- amorphous Si65Ba26La9 oxynitride with 13% N: ML-r2SCAN (remark: a learned potential made the glass) total dielectric constant (electronic + ionic) 9.8
- Li4K5CuCd4In10S24 [P-4]: ML-DD-r2SCANH with spin-orbit coupling predicted bandgap energy 2.72 eV
- LaHf3Zr2FeTe2 [P-62m]: ML-r2SCAN+rVV10 shear modulus μ 56 GPa
- Be4TaN4 [P6_3/mmc]: ML-r2SCAN, quasi-harmonic to first order direction-averaged linear expansion coefficient αL(300 K) computed with the r2SCAN functional 6.7 ppm/°C
- double perovskite Sr2DyNbO6, lithium atom occupying a strontium lattice site: ML-r2SCAN with HSE06 band edges (remark: further charges may be stable; 4f levels left out) (0/-1) level relative to the valence band maximum 1.07 eV
- ZrNi4Sb2 [P42/mnm], Sb and Zr on each other's sites, charge: 0: ML-r2SCAN antisite pair formation energy (nearby sites) 1.96 eV
- monolayer MoSe2 on Bi(0001): ML-r2SCAN+rVV10 with HSE06 band edges (remark: this method failed a lab check) electron injection barrier 0.30 eV
- InP0.0625As0.9375/Ga0.3125In0.6875As heterojunction, pseudomorphic on InAs(001): ML-HSE06+SOC (remark: this method failed a lab check) barrier height for electrons going from the first layer to the second layer -0.02 eV
- TiRu2O6 [C2/m], (120) surface: ML-r2SCAN γ_surf 1.16 J/m²
- ZnB3As3Se [R3m]: ML-r2SCAN K0 109 GPa
- LaNi2GaAs [P4/nmm]: ML-r2SCAN ΔEf -0.80 eV atom⁻¹
- amorphous Si80Zn20 oxynitride with 52% N: ML-r2SCAN+rVV10 (remark: a learned potential made the glass) mass per unit volume 3.12 g/cm^3